A fitted model's guesses for materials that may not exist.

Task: estimate the ML-r2SCAN meta-GGA result for MgZnPbSe4 [P4122].
Answer: incompressibility 56 GPa